Estimated by a model fitted to DFT

estimated DFT (r2SCAN) gives vanadium migration by the interstitial mechanism in YOF (R-3m) (rhombohedral, charge +2) a migration barrier of 2.12 eV.
estimated hybrid DFT (HSE06) predicts that the Si_S-O_i complex in zinc-blende SZn (#216) (remark: shallow levels aren't counted) has a (0/2+) level relative to the valence band maximum of 0.68 eV.